ML estimates for materials that may not exist

Formula	Space group	Functional	Largest principal value of ωp [eV]
Mg8Rh2Pt	C2/m	ML-r2SCAN	5.34
AlCuV2	I4/mmm, tetragonal	ML-r2SCAN	4.29
AgPt2Pd8	C2/m, monoclinic	ML-r2SCAN	4.77
Sr8As5Cs	I-4, tetragonal	ML-r2SCAN+rVV10	1.25
Ga6AgCo2	P-31m, trigonal	ML-r2SCAN+rVV10	4.60
Ir3Co2Ga6Y2	C2/m, monoclinic	ML-r2SCAN	3.24
Zn3Bi2	P21/m	ML-r2SCAN	3.75
La2PtPdBa	I-4m2, tetragonal	ML-r2SCAN	3.01
Pt2IrW	Pmmm, orthorhombic	ML-r2SCAN	7.65
Zn2Ga7Ti2	P-1, triclinic	ML-r2SCAN	4.26
Zr3SiN3	Cmce, orthorhombic	ML-r2SCAN+rVV10	4.60
La2Co4InGe3	P-4m2	ML-r2SCAN	2.21
Sr2Ta4GaAs3	P-4m2	ML-r2SCAN	3.88
IrZr4Si	I422, tetragonal	ML-r2SCAN	3.44
Cr2NdC2	I4/mmm, tetragonal	ML-r2SCAN	3.80
NbCr3Fe4	Pmmm	ML-r2SCAN	4.02